Surrogate-model predictions

SrMg (110) on KSmS₂ (101̄4)
functional: estimated r2SCAN+rVV10
remark: this method failed a lab check: work of separation
interface separation energy: 0.84 J/m²

YCuO₂ (101̄0) on BAs (111)B
functional: estimated r2SCAN+rVV10
interface separation energy: 0.89 J/m²

AlTi₄N₃ (0001) on NaInS₂ (101̄4)
functional: estimated r2SCAN+rVV10
remark: this method failed a lab check: work of separation
interface separation energy: 2.93 J/m²

GaS (0001) on Ba₂NF (011̄2)
functional: estimated r2SCAN+rVV10
interface separation energy: 0.42 J/m²

Fd-3m LaMg2(100) on I4/mmm NbPd3(001)
functional: estimated r2SCAN+rVV10
interface separation energy: 2.95 J/m²

LiTl (100) on WC (112̄0)
functional: estimated r2SCAN+rVV10
interface separation energy: 2.48 J/m²

CaAg (010) on YPt₂ (111)
functional: estimated r2SCAN+rVV10
interface separation energy: 2.45 J/m²

SrS (100) on cubic CdSe (110)
functional: estimated r2SCAN+rVV10
interface separation energy: 0.55 J/m²

CuZn (110) coating on scheelite-structured LiYF₄ (112)
functional: estimated r2SCAN+rVV10
remark: this method failed a lab check: a work of adhesion's change between two substrates
work of interfacial separation per unit area: 0.36 J/m²

ZrGe₂ (010) on B₆P (101̄1)
functional: estimated r2SCAN+rVV10
remark: this method failed a lab check: work of separation
interface separation energy: 3.02 J/m²

I41/amd TaBO4(100) on P-3m1 SrMg2N2(0001)
functional: estimated r2SCAN+rVV10
interface separation energy: 1.57 J/m²

ErAs (100) on LaOS (201)
functional: estimated r2SCAN+rVV10
remark: this method failed a lab check: work of separation
interface separation energy: 1.13 J/m²

HfH₂ (101) on TaP (101)
functional: estimated r2SCAN+rVV10
interface separation energy: 2.98 J/m²

ErMg (110) on Ta₅B₆ (010)
functional: estimated r2SCAN+rVV10
interface separation energy: 3.75 J/m²

Fd-3m Si(111) on F-43m BeS(110)
functional: estimated r2SCAN+rVV10
interface separation energy: 0.98 J/m²

Pm-3m Cu3Au(100) on Pbcn V2C(110)
functional: estimated r2SCAN+rVV10
interface separation energy: 4.07 J/m²